Estimates for ideal, clean interfaces

KHgF3(110) with a PdSi(101) overlayer | surrogate r2SCAN+rVV10 (remark: this method failed a lab check: work of separation) | work of separation 1.6 J/m²